CaF2(110) on BeO(10-10) by ML-r²SCAN+rVV10 with HSE06 band edges => valence band offset (film relative to the substrate) -2.1 eV
LiNbO3(11-20) on SrCN2(01-12) by ML-r²SCAN+rVV10 with HSE06 band edges => valence band offset (film relative to the substrate) -2.0 eV
SrTiO3(100) on SnO2(100) by ML-r²SCAN+rVV10 with HSE06 band edges => valence band offset (film relative to the substrate) 0.9 eV
BaSi2O5(100) on cubic SrZrO3(100) by ML-r²SCAN+rVV10 with HSE06 band edges => valence band offset (film relative to the substrate) -1.8 eV
ZrS2(0001) on KErTe2(10-11) by ML-r²SCAN+rVV10 with HSE06 band edges (remark: 4f levels left out) => valence band offset (film relative to the substrate) -1.4 eV
P42/nmc Zn3P2(100) on Fm-3m Mg2Sn(111), fit 2 by ML-r²SCAN+rVV10 with HSE06 band edges => valence band offset (film relative to the substrate) -0.4 eV
RbLuO2(10-14) on NdSF(001) by ML-r²SCAN+rVV10 with HSE06 band edges (remark: 4f levels left out) => valence band offset (film relative to the substrate) 0.1 eV
ZnGa2O4(100) on SnO(001) by ML-r²SCAN+rVV10 with HSE06 band edges => valence band offset (film relative to the substrate) -3.7 eV
ScPdSb(110) on Rb2Te(111) by ML-r²SCAN+rVV10 with HSE06 band edges => valence band offset (film relative to the substrate) 2.3 eV
Mg2Ge(111) on Nd2S3(101) by ML-r²SCAN+rVV10 with HSE06 band edges (remark: 4f levels left out) => valence band offset (film relative to the substrate) 1.5 eV
Ca2Ta2O7(100) on RuAs2(101) by ML-r²SCAN+rVV10 with HSE06 band edges => valence band offset (film relative to the substrate) -1.4 eV
I-42d CuBS2(110) on Pnma Sb2Se3(100) by ML-r²SCAN+rVV10 with HSE06 band edges => valence band offset (film relative to the substrate) -0.1 eV
LaLuO3(100) on KErTe2(0001) by ML-r²SCAN+rVV10 with HSE06 band edges (remark: 4f levels left out) => valence band offset (film relative to the substrate) -3.5 eV
KLaTe2(11-20) on monoclinic BiVO4(010) by ML-r²SCAN+rVV10 with HSE06 band edges => valence band offset (film relative to the substrate) 2.3 eV
SrF2(111) on La2Zr2O7(110) by ML-r²SCAN+rVV10 with HSE06 band edges => valence band offset (film relative to the substrate) -2.8 eV
ε-GaSe(0001) on CdTe(110), fit 3 by ML-r²SCAN+rVV10 with HSE06 band edges => valence band offset (film relative to the substrate) 0.0 eV
Co3O4(110) on MgAl2Se4(0001) by ML-r²SCAN+rVV10 with HSE06 band edges => valence band offset (film relative to the substrate) -1.3 eV
SrS2(001) on Ho2O3(100) by ML-r²SCAN+rVV10 with HSE06 band edges (remark: 4f levels left out) => valence band offset (film relative to the substrate) 2.5 eV
Fd-3m MgRh2O4(110) on P41212 SiO2(001) by ML-r²SCAN+rVV10 with HSE06 band edges => valence band offset (film relative to the substrate) 2.6 eV
SrTiO3(100) on TlCl(100), fit 2 by ML-r²SCAN+rVV10 with HSE06 band edges => valence band offset (film relative to the substrate) -1.1 eV
R3m InSe(0001) on C2/m Ga2O3(100) by ML-r²SCAN+rVV10 with HSE06 band edges => valence band offset (film relative to the substrate) 2.3 eV
WO3(001) on La2Hf2O7(110) by ML-r²SCAN+rVV10 with HSE06 band edges => valence band offset (film relative to the substrate) -1.2 eV
Mg3NF3(100) on SrSe(100) by ML-r²SCAN+rVV10 with HSE06 band edges => valence band offset (film relative to the substrate) -1.2 eV
Pnma NaMgF3(010) on Fd-3m C(100) by ML-r²SCAN+rVV10 with HSE06 band edges => valence band offset (film relative to the substrate) -3.3 eV
I4/mmm Sr2ZnN2(001) on P4/nmm SrHCl(001) by ML-r²SCAN+rVV10 with HSE06 band edges => valence band offset (film relative to the substrate) 4.3 eV
Zn2SnO4(001) [spinel (100)] on SrIn2P2(10-10) by ML-r²SCAN+rVV10 with HSE06 band edges => valence band offset (film relative to the substrate) -3.2 eV
KAuO2(011) on Rb2TeCl6(111) by ML-r²SCAN+rVV10 with HSE06 band edges => valence band offset (film relative to the substrate) 0.7 eV
SrS(100) on ZnAl2Se4(100), fit 2 by ML-r²SCAN+rVV10 with HSE06 band edges => valence band offset (film relative to the substrate) 2.1 eV
4H SiC(11-20) on F-43m GaSb(111)A by ML-r²SCAN+rVV10 with HSE06 band edges => valence band offset (film relative to the substrate) -1.5 eV
trigonal SiO2(10-10) on MnTiO3(0001) by ML-r²SCAN+rVV10 with HSE06 band edges => valence band offset (film relative to the substrate) -2.2 eV
cubic HfO2(111) on Ba2MgWO6(111) by ML-r²SCAN+rVV10 with HSE06 band edges => valence band offset (film relative to the substrate) -1.5 eV
InVO4(011) on SnO2(100) by ML-r²SCAN+rVV10 with HSE06 band edges => valence band offset (film relative to the substrate) 0.0 eV